Neural-network predictions:

| formula | method | interfacial energy γ [J/m^2] |
|---|---|---|
| film of AuZn on 3C-SiC (001) | ML-DFT-r2SCAN | 1.30 |